Within ML-r²SCAN, Mg₃Pd₄ (space group R3̄, no. 148) is found to have a bulk resistivity at room temperature of 6.1 μΩ-cm.
Within ML-HSE06 on a learned potential's paths, F vacancy (Vac_F) diffusion in MnPuF₆ (space group Fm3̄m, no. 225) (ion charge: 1, path: the easiest) is found to have a migration energy barrier of 0.34 eV.
Within ML-r²SCAN+rVV10, InAsSe₃ (space group C2/m, no. 12) is found to have a conduction-band effective mass of 0.257 m_e.
Within ML-r²SCAN, CsH₂AsO₄ (space group Fdd2, no. 43) is found to have an electronic contribution to the dielectric constant of 2.44.
Gd2Mn2O7 (space group P21) was studied in ML-r²SCAN, where its electronic contribution to the dielectric constant equals 6.80.
CrIr₂ (space group Cmcm, no. 63) was studied in ML-r²SCAN, where its shear modulus μ equals 172 GPa.
Within ML-HSE06 + spin-orbit coupling, the Al₀.₇₅Ga₀.₂₅Sb/GaSb heterojunction, pseudomorphic on GaSb(110) (remark: this method failed a lab check) is found to have a valence-band edge of the first layer above that of the second layer of -0.32 eV.
Within an ML model of a learned potential, a-Ge₂₅As₁₅Te₆₀ is found to have a specific mass of 5.25 g cm⁻³.
Within ML-r²SCAN with HSE06's shift, amorphous 36.4La₂O₃·28.9Y₂O₃·34.7TiO₂ (remark: a learned potential made the glass; this method failed a lab check) is found to have an estimated E_Tauc of 4.66 eV.
GaAs0.0625Sb0.9375/GaSb on AlAs0.625P0.375(001) was studied in ML-HSE06 + spin-orbit coupling (remark: this method failed a lab check), where its valence-band edge of the first layer above that of the second layer equals -0.04 eV.
the ScRh/AlN(0001) metal-semiconductor junction was studied in ML-r²SCAN, where its interfacial energy per unit area (γ_int) equals 2.03 J/m^2.
Within ML-r²SCAN, TaCrNi₂Ge₂O₈ (space group P1, no. 1) is found to have an electronic contribution to the dielectric constant from r2SCAN of 5.25.
Within ML-r²SCAN, NaBeVO4 (space group Fdd2) (remark: without LO-TO splitting) is found to have a highest-frequency Γ mode without LO–TO splitting of 1018 cm-1.
Within ML-r²SCANh, C₆ON₄ (space group P2₁/c, no. 14) is found to have a formation energy per atom of 0.23 eV atom⁻¹.
Within ML-r²SCAN+D3, a-Ga₃₉Al₉Te₃₁Se₂₁ (remark: a learned potential made the glass) is found to have a formation energy per atom (ΔE_f) of -0.45 eV atom⁻¹.
a-Sb₄₇Te₉Se₄₄ was studied in ML-r²SCAN with HSE06's shift (remark: a learned potential made the glass; this method failed a lab check), where its estimated E_Tauc equals 0.91 eV.
Ag₂Zn₂SbSe₃ (space group P2₁, no. 4) was studied in ML-HSE06, where its total (electronic + ionic) dielectric constant equals 12.9.
The (101̄) face of LaS₂ (space group P2₁/c, no. 14) (from the bulk band edges) was studied in ML-HSE06, where its ionization potential (IP) equals 4.92 eV.
Within ML-r²SCAN, Ti₆MgIn (space group Pm3̄, no. 200) is found to have a bulk modulus B_0 of 96 GPa.
Within ML-PBEsol, Fe3Cu7SnIr3 (space group P-3m1) is found to have a bulk resistivity at room temperature of 18.8 μΩ-cm.
Within ML-r²SCAN+rVV10, Ba2CuZn (space group Pnma) is found to have a formation energy per atom of -0.06 eV atom⁻¹.
Within ML-r²SCAN+rVV10 with HSE06 band edges, AlAsO₄(0001) (P3₁21) covered by PdCoO₂(011̄2) (R3̄m) (remark: this method failed a lab check) is found to have an E_c − E_F at the interface of 2.01 eV.
Within ML-r²SCAN, a-Sr₀.₅Si₀.₅O₀.₉₄₇N₀.₃₆₈ (remark: a learned potential made the glass) is found to have a formation energy per atom (ΔE_f) of -2.60 eV atom⁻¹.
The (100) surface of AsSbO4 (space group I41md) was studied in ML-r²SCAN, where its E_ads of H₂O (r2SCAN) equals -0.72 eV.